Properties predicted by machine learning for real and hypothetical materials (not calculations)

| Formula | Space group | Case | Functional | Remark | (1+/0) charge transition level above the VBM [eV] |
|---|---|---|---|---|---|
| ScGa3N4 | Cm | Ce dopant on a Sc site | ML-HSE06 hybrid DFT | further charges may be stable | 2.3 |
| La2CuGaSe5 | Cmc21 | Mg dopant on a Cu site | ML-HSE06 hybrid DFT | further charges may be stable | 1.4 |
| MgMn2O3 | Imm2 | Al dopant on a Mn site | ML-r2SCAN with HSE06 band edges | further charges may be stable | 2.8 |
| Rb3YV2O8 | P-3m1 | interstitial O | ML-DD-RSH-CAM | further charges may be stable | 2.6 |
| CuInO2 | P63/mmc | interstitial Li | ML-DD-RSH-CAM | further charges may be stable | 2.4 |
| Bi2Se2S | Pnma | N on Se's site | ML-HSE06 hybrid DFT | further charges may be stable | 0.4 |
| K2ZrTeS2 | Cmcm | Br on S's site | ML-HSE06 hybrid DFT | further charges may be stable | 1.7 |
| Cd3SiSn3HgSe12 | C2221 | vacant Se site | ML-HSE06 hybrid DFT | further charges may be stable | 0.5 |